{"compound": "YTi5", "space_group": "P-62m", "method": "ML-r2SCAN", "ρ·λ [×10⁻¹⁶ Ω m²]": 21.7}
{"compound": "TiSi2(111) [Fddd]/MgPd(111)", "method": "ML-r²SCAN+rVV10", "closest atomic contact across the interface [angstrom]": 2.29}